Within ML-r2SCAN, YSe6Ge3Si (P-6m2, no. 187) is found to have a predicted band-gap energy (incl. SOC) of 0.00 eV.